crystal; symmetry; case; functional; remark; result
AlGaCu2Se2S2; No. 5; Mg substitutional on Al (Mg_{Al}); ML-r²SCAN with HSE06 band edges; further charges may be stable; transition level above valence band (0/-1) 0.08 eV
Fr2La3Ga5Ag2; P-4m2; (001) surface; ML-DFT (r2SCAN); -; surface energy 0.09 J/m²
CsCl(110) on top of Rb2SnCl6(110); -; -; ML-r²SCAN+rVV10 with HSE06 band edges; -; valence offset (film less substrate) 1.28 eV
Bi4SnO7; Pmn21; (010) surface, from the bulk band edges; ML-hybrid DFT (HSE06); -; ionization energy 5.23 eV
cubic ZnS(100)/BaAl2O4(0001) stack; -; -; ML-r²SCAN+rVV10; this method failed a lab check; work of separation 1.36 J/m²
YRh on AlGaN2(000-1); -; -; ML-r²SCAN with HSE06 band edges; this method failed a lab check; electron barrier 1.94 eV
AuSr2As; No. 166; -; ML-HSE06 with spin-orbit coupling; -; estimated band gap 0.96 eV
Se3Bi2; Ia-3; interstitial Se; ML-r²SCAN with HSE06 band edges; further charges may be stable; transition level above valence band (+1/0) 0.51 eV
Pd2CdSe4; No. 62; -; ML-r²SCAN+rVV10; -; formation energy -0.37 eV per atom
largely disordered AlHf on a-Al2O3; -; -; ML-DFT (r2SCAN); a learned potential made the glass; unrelaxed work of separation 2.97 J/m²
Ga16Co9Si8Ir2Pt4; No. 65; -; ML-hybrid DFT (HSE06); -; estimated band gap 0.00 eV
Li2TiO3; Cmc21; Li vacancy; ML-hybrid DFT (HSE06); further charges may be stable; transition level above valence band (0/-1) 1.06 eV
In2LaSr; No. 123; -; ML-DFT (r2SCAN); -; estimated band gap 0.00 eV
TaMg2N3; No. 12; Hf substitutional on Ta (Hf_{Ta}), in the growth that favours it most; ML-r²SCAN with HSE06 band edges; further charges may be stable; formation energy with Fermi level in mid gap 0.30 eV
BeSb2; C2/c; -; ML-r²SCAN+rVV10, without spin-orbit coupling, averaged at 300 K, over all directions; -; mean hole mass 0.216 mₑ
Cs2C2S; Pmc21; -; ML-DFT (r2SCAN); -; mean lattice thermal conductivity with one isotope of each element at 300 K by the Boltzmann equation in r2SCAN 0.88 W/(m K)
SrCaAg2Sb2; P-3m1; (0001) surface; ML-r²SCAN+rVV10; -; work function 1.76 eV
RuMo3NiSr5O15; No. 87; -; ML-DFT (r2SCAN); -; estimated band gap 0.00 eV
Zn2Sc2O5; Pnnm; Ca on Zn's site; ML-r²SCAN with HSE06 band edges; further charges may be stable; transition level above valence band (0/-1) 4.30 eV
Cd8Er8Rb7KTe24; No. 81; Cd on the Rb site (Cd_{Rb}); ML-hybrid DFT (HSE06); "further charges may be stable; 4f levels left out"; transition level above valence band (+1/0) 1.09 eV
non-crystalline Te0.66Ta0.25Ga0.09O2.08; -; -; ML-r²SCAN with HSE06's shift; "a learned potential made the glass; this method failed a lab check"; estimated Tauc gap 3.78 eV
Pd3Ba3Br4Cl8(100) surface; No. 140; from the bulk band edges; ML-hybrid DFT (HSE06); -; ionization energy 6.96 eV
Co2ZnNa4Ge8O23; No. 12; -; ML-DFT (r2SCAN); -; electron effective mass 13.7 electron masses
Sr2Cu(OH)6 (strontium hexahydroxocuprate(II)); No. 14; -; ML-r²SCAN and HSE06; -; static dielectric constant 10.7
BeV2NiH2O6; P21/m; -; ML-DFT (r2SCAN); -; static dielectric constant 9.9
Fe (iron); No. 229; Ge as a dilute alloying solute; ML-DFT (r2SCAN); -; heat of solution from its element -0.33 eV
Mn2SrOTe2; No. 59; -; ML-DFT (r2SCAN); -; electronic permittivity 6.40
Ni7Ba2F18; No. 2; at 300 K; ML-r²SCAN+U; -; isotopically pure lattice thermal conductivity 2.91 W/(m K)
Sc2GeO5; C2/c; (111) surface; ML-DFT (r2SCAN); -; ionization energy 7.00 eV
PtSi3 on amorphous ZrO2; -; -; ML-DFT (r2SCAN); a learned potential made the glass; unrelaxed work of separation 2.27 J/m²
SrP3; No. 12; Si substitutional on P (Si_{P}); ML-r²SCAN with HSE06 band edges; further charges may be stable; transition level above valence band (0/-1) 0.06 eV
non-crystalline SiMgBOxNy (Si:Mg:B = 61:20:19, O:N = 84:16); -; -; ML-DFT (r2SCAN); a learned potential made the glass; static dielectric constant 5.56